Machine-learning estimates, not calculations

A nearest-neighbor W_Hf–Cu_i pair in m-hafnia was studied in ML-hybrid DFT (HSE06) (remark: shallow levels aren't counted), where its transition level below conduction band (0/-1) equals 0.83 eV.

A nearest-neighbor Ga_Al–N_O pair in theta-aluminum oxide (space group C2/m, no. 12) was studied in estimated hybrid DFT (HSE06) (remark: shallow levels aren't counted), where its transition level below conduction band (+3/+1) equals 6.15 eV.